Estimates, from a fitted model

For each compound: ML-estimated Debye temperature [kelvins]; ML-estimated enthalpy of formation ΔH_f [eV/at.]
BaP₂Ru₂, 320 -1.0
AsC₂Co, 460 0.29
Eu-Al-Pb-Rh compound EuAl₄Pb₂Rh, 240 -0.52
Ag₆Co₅LaO₁₅Sb₂, 330 -1.3
YSr2BaO6, 360 -3.0
NiCo₀.₂Fe₀.₈Ge (nickel cobalt iron germanide), 350 -0.24
LaCo2Pt2, 240 -0.53
Ba₀.₄₂Ni₄O₅.₅₆Sn₆.₄₄, 290 -1.1
SrAgSb₂ (strontium silver antimonide), 220 -0.58
Ba-Sr-Pb compound Ba₀.₂₄Sr₀.₇₆Pb₃, 130 -0.43
AsLaOSn, 230 -1.9
Rb₃P₁₀.₉Sb₀.₁ (Pbcn), 200 -0.31
LuPdRu4, 310 -0.22
BaSi₂Ti₂, 350 -0.57
Ge₃ORh₂Si, 330 -0.71
Nb₂S₉ (niobium sulfide), 220 -0.66
La-Dy-Ta compound LaDyTa₄, 170 0.02
ErPdSi, 290 -1.0
NbLaIn, 210 -0.33
Ni0.2Cu0.8, 360 0.00
IrO13, 220 0.01
Ti-Co-Ca compound Ti₆Co₁₆Ca₇, 320 -0.15
MgIn6Mn6, 280 -0.06
La-Hf-Ni compound LaHf₂Ni, 180 -0.26